These calculated values have been blurred a little, so none is exact

With approximate HSE06, we obtain for a vacancy on the Ga sublattice as a nearest neighbour of one Ca atom in place of a host Ga atom in wurtzite GaN (remark: Ca_Ga–v_Ga(-4) may not be converged; Ca_Ga–v_Ga can rearrange into a lower defect) a charge-conserving binding energy for Ca_Ga(-1) + v_Ga(-3) → Ca_Ga–v_Ga(-4) of -0.96 eV.

Calculations on S on Ge's site next to interstitial O in diamond-cubic Ge with approximate HSE06 yield a binding energy when E_F lies at the valence band's top of 0.84 eV.

With approximate HSE06, we obtain for the C-on-O substitution paired with substitutional F on the O site at nearest-neighbour distance in HfZrO4 (Pc) (an ordered alloy) a binding energy (positive if they attract) (C_O(0) + F_O(+1) → C_O–F_O(+1)) of 0.16 eV.

With approximate HSE06, we obtain for Cl at a S site next to a V_S vacancy in zinc-blende ZnS (remark: the host may rearrange around Cl_S–v_S(0)) a pair binding energy (Cl_S(+1) + v_S(-1) → Cl_S–v_S(0)) of 0.63 eV.

Calculations on Al substituting for Si paired with an O_i interstitial in 4H-SiC with approximate HSE06 yield a defect-pair binding energy for Al_Si(-1) + O_i(+1) → Al_Si–O_i(0) of 1.03 eV.

With approximate HSE06, we obtain for substitutional C on the Si site and substitutional P on the Si site on neighbouring sites in α-quartz SiO2 (P3221) a reaction energy gain for C_Si(0) + P_Si(+1) → C_Si–P_Si(+1) of 0.43 eV.

Calculations on a complex of a C_O substitution and Ti replacing a Zr atom in monoclinic ZrO2 with approximate HSE06 (remark: the host may rearrange around C_O–Ti_Zr(+6); C_O–Ti_Zr(+6) may not be converged; C_O(+6) may not be converged; the host may rearrange around Ti_Zr(+2)) yield a binding energy (positive if they attract) (Fermi level at the host's own trapped hole's level) of 0.65 eV.

Calculations on the Y_Sn substitutional defect and the In-on-Sn substitution side by side in romarchite (SnO) with approximate HSE06 yield a binding energy with pair and constituents neutral of 1.59 eV.

Calculations on the Mg_Al-V_N pair in wurtzite AlN with approximate HSE06 yield an energy released by the reaction Mg_Al(-1) + v_N(0) → Mg_Al–v_N(-1) of 0.79 eV.

Calculations on C on Si's site next to P on Si's site in diamond cubic Si (Fd-3m) with approximate HSE06 yield a stabilization energy of the pair in C_Si(0) + P_Si(+1) + e⁻ → C_Si–P_Si(0) of 0.03 eV.

With approximate HSE06, we obtain for substitutional Li on the Ga sublattice paired with a Li atom occupying a Ga site in β-Ga2O3 a complex binding energy, Li_Ga(0) + Li_Ga(0) → Li_Ga–Li_Ga(0) of 2.03 eV.

Calculations on the In_Sn substitutional defect and a single Al atom replacing Sn side by side in tetragonal rutile SnO2 with approximate HSE06 yield a E_B (neutral) of 0.31 eV.